Machine-learning estimates, not calculations

Pb(111)/YB-ended YB<sub>2</sub>(11−21)
functional: surrogate r2SCAN+rVV10
remark: this method has passed no lab check, and failed one on pairs that react
separation work: 1.32 J m⁻²